Estimates, from a fitted model

compound | ML-estimated band gap [eV]
Mn3O13Sr2Ti3: 1.9
CuGa0.86Lu0.14S2: 2.4
LuN5O14: 4.4
Tl0.9Rb0.1P5: 1.5
Cu3OS3Ta: 2.6
MgN2O6: 4.7
CsInS3Zn: 3.3
KEuSiO4: 3.4
In3N15Ta2Zn13: 1.9
InKO6S2: 4.8
Yb0.5Fe0.5I3: 1.9
Ge4Mn3Na2O12: 3.4
TlSc(SO3)2: 4.7
KTe2Y: 2.4
Hf0.53Ti1.47O4: 3.3
Rb4S16W4Zr: 1.9
Cu2BN2Cl: 2.5
GaLiNi2O4: 3.6
HfRhSb: 1.5
RbSmZnS2.88Se0.12: 3.0
Ga2Na2S6Si: 3.6
Al0.85In0.15N: 4.6
Ag2GeSe4Zn: 1.6
O17ScSe4Tb5: 4.5